Estimates for ideal, clean interfaces

1. tetragonal Ni₃P(100)/cubic ScPt(110): ML-estimated r²SCAN+rVV10 work of separation 3.12 J/m²
2. hexagonal Pd₂Si(0001)/trigonal SnS₂(0001): ML-estimated r²SCAN+rVV10 (remark: this method failed a lab check: work of separation) work of separation 1.11 J/m²
3. cubic TaN(100)/monoclinic Zn₃Mo₂O₉(101): ML-estimated r²SCAN+rVV10 (remark: this method failed a lab check: work of separation) work of separation 1.48 J/m²
4. Fm-3m GeTe(100) on Fm-3m KI(110): ML-estimated r²SCAN+rVV10 work of separation 0.24 J/m²
5. delafossite PtCoO₂(011̄2)/cubic Ti₂C(110): ML-estimated r²SCAN+rVV10 work of separation 3.79 J/m²
6. tetragonal Ta₅Ge₃(101)/fcc Ni(100): ML-estimated r²SCAN+rVV10 work of separation 4.47 J/m²
7. tetragonal TiH₂(101)/C15 HfMo₂(111): ML-estimated r²SCAN+rVV10 work of separation 4.22 J/m²
8. monoclinic TaS₃(102̄)/L12 Ni₃Si(110): ML-estimated r²SCAN+rVV10 work of separation 2.2 J/m²
9. α-Pt₂Si(100)/cubic LaRu₂(100): ML-estimated r²SCAN+rVV10 work of separation 3.18 J/m²
10. B2 VTc(110)/orthorhombic Ni₃B(010): ML-estimated r²SCAN+rVV10 work of separation 5.17 J/m²
11. cubic Si(110)/tetragonal Ga₂AsP(112) [zincblende (110)]: ML-estimated r²SCAN+rVV10 work of separation 2.63 J/m²
12. P63/mmc RhTe(10-11) on I-42d CdSiAs2(110): ML-estimated r²SCAN+rVV10 (remark: this method failed a lab check: work of separation) work of separation 1.25 J/m²